Surrogate-model predictions:

the junction between Al0.4375Ga0.5625As0.8125Sb0.1875 and In0.625Al0.0625Ga0.3125As, (110) orientation, at the in-plane lattice constant of GaP0.125Sb0.875 was studied in ML-HSE06 + spin-orbit coupling, where its estimated first layer's gap equals 0.66 eV. Within ML-HSE06 + spin-orbit coupling, the junction between GaAs and AlAs0.8125P0.0625Sb0.125, (001) orientation, at the in-plane lattice constant of AlAs0.3125P0.6875 is found to have an estimated first layer's gap of 1.42 eV. the junction between GaAs0.375Sb0.625 and GaAs, (001) orientation, at the in-plane lattice constant of InP was studied in ML-HSE06 + spin-orbit coupling, where its estimated first layer's gap equals 0.65 eV. Within ML-HSE06 + spin-orbit coupling, In0.25Al0.75As0.4375P0.5625/AlP on GaAs(001) is found to have an estimated first layer's gap of 2.03 eV.